Estimates from a network trained on simulations

Calculations on BaPt2Zn2 (P4/nmm) with ML-r²SCAN yield an ε_2 at 2 eV excluding the intraband (Drude) term of 16.6. With ML-r2SCAN+rVV10, we obtain for CsSr2Fe2C6 (I-4m2) an ε_2 at 2 eV excluding the intraband (Drude) term of 6.55. Calculations on HfMnMg intermetallic (C2/m) with ML-r²SCAN yield an ε_2 at 2 eV excluding the intraband (Drude) term of 20.5. Calculations on Al3Mn13 intermetallic (P4/mmm) with ML-r²SCAN yield an ε_2 at 2 eV excluding the intraband (Drude) term of 16.6. Calculations on TiFe2Mo3W4 intermetallic (Amm2) with ML-r²SCAN yield an ε_2 at 2 eV excluding the intraband (Drude) term of 29.8. Calculations on LaSbO (C2/m) with ML-r²SCAN yield an ε_2 at 2 eV excluding the intraband (Drude) term of 7.2. With ML-r²SCAN, we obtain for Na2CaTe2Mo2Au2 (P42/mnm) an ε_2 at 2 eV excluding the intraband (Drude) term of 11.1. With ML-r²SCAN, we obtain for Ca3Zn3Al8 intermetallic (Immm) an ε_2 at 2 eV excluding the intraband (Drude) term of 30.5. With ML-r²SCAN, we obtain for Cr2MnCoIr2Al2 (P-4m2) an ε_2 at 2 eV excluding the intraband (Drude) term of 19.7. With ML-r²SCAN, we obtain for Sn2RhB6 (tin rhodium boride) (Pbam) an ε_2 at 2 eV excluding the intraband (Drude) term of 15.8. Calculations on SrPd7Zn5 intermetallic (Imm2) with ML-r²SCAN yield an ε_2 at 2 eV excluding the intraband (Drude) term of 16.1. Calculations on Ba3SnSb2 (P21/m) with ML-r²SCAN yield an ε_2 at 2 eV excluding the intraband (Drude) term of 10.3. With ML-r²SCAN, we obtain for Zr3Sc4Si2AsC3 (Pmmm) an ε_2 at 2 eV excluding the intraband (Drude) term of 17.0. Calculations on MgZr4B2Ca (P-6m2) with ML-r²SCAN yield an ε_2 at 2 eV excluding the intraband (Drude) term of 13.3. With ML-r²SCAN, we obtain for Hf2NbB3 (Pnma) an ε_2 at 2 eV excluding the intraband (Drude) term of 17.9. With ML-r²SCAN, we obtain for BaRhAgAl intermetallic (R3m) an ε_2 at 2 eV excluding the intraband (Drude) term of 11.6. With ML-r²SCAN, we obtain for LaAg2Al4 (I4/mmm) an ε_2 at 2 eV excluding the intraband (Drude) term of 29.2. Calculations on ScHfPS (R3m) with ML-r²SCAN yield an ε_2 at 2 eV excluding the intraband (Drude) term of 10.7. Calculations on In2PdH2 (I4/mmm) with ML-r²SCAN yield an ε_2 at 2 eV excluding the intraband (Drude) term of 10.7. With ML-r²SCAN, we obtain for Sr3Mg4ZnAgSn (P4/mmm) an ε_2 at 2 eV excluding the intraband (Drude) term of 17.2. With ML-r²SCAN, we obtain for La10Al3Zn12Ga9Ag6 (R3) an ε_2 at 2 eV excluding the intraband (Drude) term of 26.1. With ML-r²SCAN, we obtain for La2Pd4GaBi3 intermetallic (P-4m2) an ε_2 at 2 eV excluding the intraband (Drude) term of 15.0. With ML-r²SCAN, we obtain for HfTiPdAg intermetallic (P4mm) an ε_2 at 2 eV excluding the intraband (Drude) term of 23.1. Calculations on Ti2PdSb (titanium palladium antimonide) (Pmmn) with ML-r²SCAN yield an ε_2 at 2 eV excluding the intraband (Drude) term of 19.9.